All results below come from a machine-learned surrogate that estimates what the named method would give; none is a calculation or measurement. Some random noise has been added.

Our ML-r2SCAN+rVV10 estimate of the relaxed separation work (lower of the values for leaving the impurity on the film or on the substrate) for a film of Re(0001) on wolframite-type MgWO4(-111) with an amount of Cl equivalent to 2/3 ML at the interface (remark: this method failed a lab check: a work of adhesion's change between two substrates) is about 0.52 J/m².
For a system consisting of the K(110)/Ta-ended TaN(0001) (tungsten carbide structure) boundary decorated with Cl at 6.7 atoms per nm² (remark: this method has passed no lab check, and failed one on pairs that react), the ML-r2SCAN+rVV10 work of separation after relaxation is about 0.7 J/m2.
The entry for Bi(0001) on YB6(111) (calcium hexaboride structure) with 2.6e14 atoms/cm² of S where the two meet (remark: this method has passed no lab check, and failed one on pairs that react) records the ML-r2SCAN+rVV10 work of separation as 0.35 J/m².
The entry for the W(110)/N-ended TaN(11-21) (ε-TaN structure) junction incorporating an amount of S equivalent to 0.60 ML (remark: not checked against measurements) records the ML-r2SCAN work of separation after relaxation as about 1.0 J/m2.
